Surrogate-model predictions (not calculations):

orthorhombic TmAsO3 (space group Pnma) / ML-HSE06 (remark: 4f levels left out) / estimated VBM–CBM gap 4.09 eV
monoclinic NiMn2Se4 (space group C2/m) / ML-HSE06 / estimated VBM–CBM gap 0.00 eV
tetragonal Rb2ErHgI3O11 (space group I4/mmm) / ML-G0W0 with spin-orbit coupling (remark: 4f levels left out) / estimated VBM–CBM gap 4.53 eV
triclinic Sr4Bi2ScAlO12 (space group P-1) / ML-DD-RSH-CAM with spin-orbit coupling / estimated VBM–CBM gap 4.15 eV
La2PuO4Se (space group P4/mmm) / ML-HSE06 / estimated VBM–CBM gap 1.93 eV
K3AuO2 (space group C2/c) / ML-GW (G0W0 from r2SCAN) / estimated VBM–CBM gap 3.90 eV
orthorhombic Ca23PdS4O32 (space group Cmmm) / ML-HSE06 / estimated VBM–CBM gap 2.61 eV
monoclinic Ba4Na3Ca3Mg2F21 (space group P21/m) / ML-HSE06 / estimated VBM–CBM gap 8.95 eV